Surrogate-model predictions

| compound | space group | case | functional | result |
|---|---|---|---|---|
| bixbyite diindium trioxide | - | iron–hafnium defect pair (Fe_In–Hf_In) | estimated HSE06 | Eb (positive = bound) for Fermi level in the middle of the gap 0.08 eV |
| β-Ga2O3 | C2/m | vacancy of Ga next to interstitial Li | ML-estimated HSE06 | Eb (positive = bound) for V_Ga (q = 0) + Li_i (q = +1) ⇌ (V_Ga-Li_i) (q = +1) 1.5 eV |
| α-aluminum(III) oxide | - | beryllium–beryllium defect pair (Be_Al–Be_Al) | surrogate HSE06 | Eb (positive = bound) for Be_Al (q = -1) + Be_Al (q = 0) ⇌ (Be_Al-Be_Al) (q = -1) 0.37 eV |
| HfSiO4 (hafnium(IV) silicate) | I41/amd | aluminum–carbon defect pair (Al_Hf–C_O) | ML-HSE06 | Eb (positive = bound) for Al_Hf (q = -1) + C_O (q = +4) ⇌ (Al_Hf-C_O) (q = +3) 3.54 eV |
| zinc blende aluminium arsenide | F-43m | silicon–tantalum defect pair (Si_Al–Ta_Al) | ML-HSE06 | Eb (positive = bound) for Si_Al (q = +1) + Ta_Al (q = 0) + e⁻ ⇌ (Si_Al-Ta_Al) (q = 0) 0.16 eV |
| cubic diamond (carbon) | - | boron–copper defect pair (B_C–Cu_i) | estimated HSE06 | Eb (positive = bound) for neutral defects 5.08 eV |
| zinc-blende ZnS | F-43m | Ca on Zn's site next to N on S's site | ML-estimated HSE06 | Eb (positive = bound) for Ca_Zn (q = 0) + N_S (q = +1) ⇌ (Ca_Zn-N_S) (q = +1) 0.62 eV |
| zinc-blende GaP | F-43m | In on Ga's site next to interstitial Cu | estimated HSE06 | Eb (positive = bound) for In_Ga (q = 0) + Cu_i (q = -1) ⇌ (In_Ga-Cu_i) (q = -1) 0.13 eV |
| hexagonal boron nitride | - | sulfur–sodium defect pair (S_N–Na_i) | ML-HSE06 | Eb (positive = bound) for S_N (q = 0) + Na_i (q = +1) ⇌ (S_N-Na_i) (q = +1) 0.45 eV |
| zinc blende GeSi | F-43m | complex of a sulfur dopant on a silicon site and a vanadium interstitial, ordered alloy | surrogate HSE06 | Eb (positive = bound) for S_Si (q = 0) + vanadium_i (q = 0) ⇌ (S_Si-vanadium_i) (q = 0) 1.08 eV |
| 3C-carborundum | - | nitrogen–cobalt defect pair (N_C–Co_i) | ML-estimated HSE06 | Eb (positive = bound) for Fermi level at the conduction band minimum -0.25 eV |
| wurtzite GaN | P63mc | In on Ga's site next to a vacancy of N | estimated HSE06 | Eb (positive = bound) for In_Ga (q = 0) + V_N (q = +2) ⇌ (In_Ga-V_N) (q = +2) 0.39 eV |
| monoclinic zirconium(IV) oxide | P21/c | phosphorus–cobalt defect pair (P_Zr–Co_i) | surrogate HSE06 | Eb (positive = bound) for P_Zr (q = +1) + Co_i (q = +1) ⇌ (P_Zr-Co_i) (q = +2) 0.78 eV |
| wurtzite aluminium nitride | P63mc | carbon–tin defect pair (C_Al–Sn_Al) | estimated HSE06 | Eb (positive = bound) for C_Al (q = -1) + Sn_Al (q = -1) ⇌ (C_Al-Sn_Al) (q = -2) 1.71 eV |
| cubic BAs | F-43m | Hf on B's site next to interstitial H | ML-predicted HSE06 | Eb (positive = bound) for Hf_B (q = +1) + H_i (q = -1) ⇌ (Hf_B-H_i) (q = 0) 1.09 eV |
| zinc-blende ZnSe | F-43m | N on Se's site next to Te on Se's site | ML-HSE06 | Eb (positive = bound) for N_Se (q = -1) + Te_Se (q = +2) ⇌ (N_Se-Te_Se) (q = +1) 1.16 eV |
| zinc blende indium monophosphide | F-43m | sulfur–strontium defect pair (S_P–Sr_In) | ML-HSE06 | Eb (positive = bound) for Fermi level at the conduction band minimum 0.65 eV |
| α-beryllium monoxide | - | magnesium–zinc defect pair (Mg_Be–Zn_Be) | surrogate HSE06 | Eb (positive = bound) for Mg_Be (q = 0) + Zn_Be (q = 0) ⇌ (Mg_Be-Zn_Be) (q = 0) -0.01 eV |
| monoclinic hafnium(IV) oxide | - | oxygen–silicon defect pair (O_Hf–Si_Hf) | ML-estimated HSE06 | Eb (positive = bound) for neutral defects 0.97 eV |
| InGaZnO4 (indium gallium zinc oxide) | P2/m | gallium–hafnium defect pair (Ga_Zn–Hf_Zn), ordered alloy | estimated HSE06 | Eb (positive = bound) for neutral defects -0.6 eV |
| rutile (titanium(IV) oxide) | - | copper–carbon defect pair (Cu_Ti–C_i) | estimated HSE06 | Eb (positive = bound) for Fermi level in the middle of the gap 1.62 eV |
| 2H-moly disulfide | P63/mmc | tellurium–vacancy defect pair (Te_S–V_Mo) | ML-estimated HSE06 | Eb (positive = bound) for Fermi level at the valence band maximum 1.31 eV |
| tungstenite (tungsten(IV) sulfide) | P63/mmc | lithium–hydrogen defect pair (Li_W–H_i) | estimated HSE06 | Eb (positive = bound) for Li_W (q = -2) + H_i (q = +1) ⇌ (Li_W-H_i) (q = -1) 2.01 eV |
| diamond cubic elemental silicon | - | magnesium–copper defect pair (Mg_Si–Cu_i) | ML-estimated HSE06 | Eb (positive = bound) for Mg_Si (q = -1) + Cu_i (q = +1) ⇌ (Mg_Si-Cu_i) (q = 0) 1.1 eV |
| sphalerite-type cadmium(II) telluride | - | sodium–nickel defect pair (Na_Cd–Ni_i) | ML-estimated HSE06 | Eb (positive = bound) for Na_Cd (q = -1) + Ni_i (q = +2) ⇌ (Na_Cd-Ni_i) (q = +1) 0.83 eV |
| cubic Y2O3 | Ia-3 | Sb on Y's site next to a vacancy of O | ML-estimated HSE06 | Eb (positive = bound) for Sb_Y (q = +2) + V_O (q = +2) ⇌ (Sb_Y-V_O) (q = +4) -0.95 eV |
| wurtzite ZnO | P63mc | C on Zn's site next to Mo on Zn's site | ML-estimated HSE06 | Eb (positive = bound) for C_Zn (q = +2) + Mo_Zn (q = +1) ⇌ (C_Zn-Mo_Zn) (q = +3) -0.3 eV |
| rutile germanium(IV) oxide | - | silicon–tantalum defect pair (Si_Ge–Ta_Ge) | ML-predicted HSE06 | Eb (positive = bound) for Si_Ge (q = 0) + Ta_Ge (q = +1) ⇌ (Si_Ge-Ta_Ge) (q = +1) 0.11 eV |
| low quartz (silicon(IV) oxide) | - | phosphorus–iron defect pair (P_Si–Fe_i) | ML-estimated HSE06 | Eb (positive = bound) for P_Si (q = +1) + Fe_i (q = +1) ⇌ (P_Si-Fe_i) (q = +2) -1.3 eV |
| diamond-cubic germanium | Fd-3m | zinc–beryllium defect pair (Zn_Ge–Be_i) | estimated HSE06 | Eb (positive = bound) for Fermi level at the conduction band minimum 0.85 eV |
| cassiterite (tin(IV) oxide) | - | indium–lanthanum defect pair (In_Sn–La_Sn) | ML-estimated HSE06 | Eb (positive = bound) for In_Sn (q = -1) + La_Sn (q = -1) ⇌ (In_Sn-La_Sn) (q = -2) -0.36 eV |